Source of all values: a machine-learned model estimating the named method's output, not calculations or measurements. Some random noise has been added.

For the impurity-modified work of separation of the Al3Sc(111)/B-ended HfB2(0001) (aluminium diboride structure) interface after the addition of Si at an areal density of 2.7 nm^-2 (remark: not checked against measurements), surrogate r2SCAN yields about 1.6 J/m².
Entry for N at an interstitial site located at the Si(001)/Li (bcc) boundary (remark: an idealized interface): surrogate r2SCAN segregation energy (minimum dopant energy over interface sites minus its energy within the semiconductor) = -1.8 eV.
Using surrogate r2SCAN, we find that the energy of segregation (dopant at the optimal interface site minus dopant in the semiconductor) for B at an interstitial site at the boundary between Ge(110) and a film of Hf2Au (remark: an idealized interface) is -3.9 eV.
Here the neutral-pair binding energy (positive when the pair is more stable than its separate neutral parts) for the nearest-neighbour pair of a vacancy left by a missing O atom and Ag occupying one Hf site in HfZrO4 (Pc) is given by surrogate HSE06 as 6.35 eV.
If you need the pair stabilization energy (energy saved by combining two neutral defects into a neutral complex) for the nearest-neighbour configuration of Ti substituting for B and the Pd interstitial in cubic BN, surrogate HSE06 gives 1.8 eV.
In this work, the relaxed adhesion energy (work per area to split the interface, minimized over which surface keeps the impurity) for an interface holding Ti at an areal density of 2.8 nm^-2 between Cu(001) and rock salt-type VN(110) (remark: not checked against measurements) at the surrogate r2SCAN level is about 2.35 J/m2.
The surrogate HSE06 prediction for the binding energy (separated minus paired, all defects neutral) of the Ga-on-Si substitution immediately neighbouring an extra Co atom between lattice sites in silicon is about 1.4 eV.
If you need the film-substrate work of separation (including relaxation, with the impurity remaining on the surface where it is more stable) for an overlayer of Pt(001) on RuO2(100) (rutile structure) with 1.00 ML of Cl at the buried interface (remark: not checked against measurements), surrogate r2SCAN gives about 0.9 J/m².
Modelling crystalline InGaZnO4, with Ga and Zn ordered in rows with interstitial B sitting right next to Pt substituting for In (remark: all defects neutral) with surrogate HSE06, one finds that the defect-defect binding energy is 1.2 eV.
The separation energy per unit area (after relaxation, impurity kept on the side that minimizes the energy) obtained with surrogate r2SCAN+rVV10 for fluorite-type NiSi2(110) coated with In(101), with 9.8 C atoms per square nanometre at the boundary (remark: this method has passed no lab check, and failed one on pairs that react) is about 1.0 J/m².
For a complex of In on the Mo sublattice and the P_S substitutional defect at nearest-neighbour separation in monolayer MoS2 (remark: all defects neutral), the binding energy at the surrogate HSE06 level of theory is 0.5 eV.
For the work of separation (relaxed separated slabs minus the joined interface, per unit area, with the impurity on its preferred side) for the Al3Sc(111)/Ta2C(01-11) (anti-CdI2 structure) interface after the addition of C at 0.62 monolayer coverage (remark: this method has passed no lab check, and failed one on pairs that react), the surrogate r2SCAN+rVV10 value is 3.12 J/m².
This section concerns interstitial O paired with the O-on-Ge substitution at nearest-neighbour distance in germanium, whose neutral complex binding energy in surrogate HSE06 is 1.80 eV.
According to surrogate r2SCAN, the relaxed work of separation for the Rh(111)/monazite-type LaPO4(010) interface with N impurities at 3.5e14 cm⁻² (remark: not checked against measurements) equals 0.22 J/m².
The work of separation (relaxed separated slabs minus the joined interface, per unit area, with the impurity on its preferred side) that surrogate r2SCAN+rVV10 assigns to BaO-ended BaTiO3(001) (cubic perovskite structure) coated with Ta(110), with C impurities at 4.2e14 cm⁻² at the boundary (remark: this method failed a lab check: a work of adhesion's change between two substrates) is 0.81 J/m2.
